Surrogate-model predictions

With ML-predicted r2SCAN+rVV10, we obtain for an AlGaAs2(100) (P-4m2) [zincblende (110)]/SrSnO3(001) (Pnma) stack a work of separation of 2.03 J/m².
With ML-predicted r2SCAN+rVV10, we obtain for a K2O(111) (Fm-3m)/P(010) (Cmce) stack a work of separation of 0.35 J/m².
With ML-predicted r2SCAN+rVV10, we obtain for I41/amd Mo2N(001) on P4/mmm TiAl(001) a work of separation of 4.43 J/m².
Calculations on a TaRu(110) (P4/mmm)/ThIr5(0001) (P6/mmm) stack with ML-predicted r2SCAN+rVV10 yield a work of separation of 6.02 J/m².